Approximate values from a learned model (not first-principles results).

Pd4Pb2O9 [P-3c1] by ML-r2SCAN+U (remark: without LO-TO splitting) -> highest Γ-point phonon frequency 580 cm⁻¹
Co₃Mn₃ZrTe₂O₁₄ [P2₁, no. 4] by ML-DFT-r2SCAN (remark: without LO-TO splitting) -> highest Γ-point phonon frequency 742 cm⁻¹
Au₂RuSn₂Rb₂ [P2₁, no. 4] by ML-DFT-r2SCAN (remark: without LO-TO splitting) -> highest Γ-point phonon frequency 222 cm⁻¹
ZnMgO₂ [Cm, no. 8] by ML-DFT-r2SCAN (remark: without LO-TO splitting) -> highest Γ-point phonon frequency 569 cm⁻¹
SrCaC₂O₆ [R-3, no. 148] by ML-DFT-r2SCAN (remark: without LO-TO splitting) -> highest Γ-point phonon frequency 1431 cm⁻¹
Na5Sc3Cd6HgPbF32 [R3m] by ML-DFT-r2SCAN (remark: without LO-TO splitting) -> highest Γ-point phonon frequency 542 cm⁻¹
SrCaTlCl5 [P4/n] by ML-r2SCAN+rVV10 (remark: without LO-TO splitting) -> highest Γ-point phonon frequency 265 cm⁻¹
AgBTe₂ [I-42d, no. 122] by ML-DFT-HSE06 (remark: without LO-TO splitting) -> highest Γ-point phonon frequency 552 cm⁻¹
TiSnO4 [Pnc2] by ML-DFT-r2SCAN (remark: without LO-TO splitting) -> highest Γ-point phonon frequency 787 cm⁻¹
W₂Cu₅Se₈S₃O₁₂ [P2₁/c, no. 14] by ML-r2SCAN+U (remark: without LO-TO splitting) -> highest Γ-point phonon frequency 975 cm⁻¹
CoNaK₂F₆ [Immm, no. 71] by ML-r2SCAN+U (remark: without LO-TO splitting) -> highest Γ-point phonon frequency 552 cm⁻¹
NiSc2O4 [P4122] by ML-r2SCAN+U (remark: without LO-TO splitting) -> highest Γ-point phonon frequency 660 cm⁻¹